Machine-learning estimates, not calculations

HfO2 (Pca21), Si on O's site next to interstitial Li
functional: ML-estimated HSE06 hybrid DFT
binding energy (positive if they attract) (Si_O(+2) + Li_i(+1) → Si_O–Li_i(+3)): 0.2 eV